Approximate values: calculated results with some random noise added.

We consider N replacing As at the interface between AlAs and the GaAs(001) substrate (1.56×10¹⁴ per cm²), for which the approximate r2SCAN ΔE_seg (GaAs bulk → interface) is -1.1 eV.
With approximate r2SCAN+rVV10 with HSE06 band edges, the conduction band discontinuity ΔEc (positive if higher in CuCl) for F-43m CuCl (111)A on a P-3m1 SnSe2 (0001) substrate is about 1.38 eV.
For Zn_Ga or Zn_In at the In0.25Ga0.75As/GaAs(001) interface (1.56×10¹⁴ per cm²), approximate r2SCAN gives the energy at the Ga site in the seventh atomic layer of GaAs relative to the main interface site as 0.1 eV.
We consider Pm-3m LaSn3 (110) on a Pnma YScO3 (001) substrate (remark: this method failed a lab check: work of separation), for which the approximate r2SCAN+rVV10 ideal work of separation (W_sep) is 0.9 J m⁻².
Note that the approximate r2SCAN ΔE_seg (GaP bulk → interface) for interstitial Na at the GaP/Si(001) interface (0.84×10¹⁴ per cm²) is about -0.18 eV.
This section concerns a solid solution of zirconium in gold at a temperature of 450 K, whose grain boundary segregation energy for the lowest-energy site in approximate r2SCAN is -0.2 eV.
With the approximate r2SCAN functional, the grain boundary segregation energy per defect for a Σ = 13 (320) copper grain boundary with O inserted into interstice 3 works out to -1.01 eV.
We consider a Σ11(113) grain boundary in Rh with Si for its tight atom, for which the approximate r2SCAN (VASP, on a learned potential's structure, mesh ang: 32) grain boundary segregation energy per defect is about 0.09 eV.
Question: For Au (001) deposited on Zr-terminated orthorhombic perovskite-structured CaZrO3 (010), what is the n-type SBH in approximate r2SCAN+rVV10 with HSE06 band edges? Answer: about 3.27 eV.
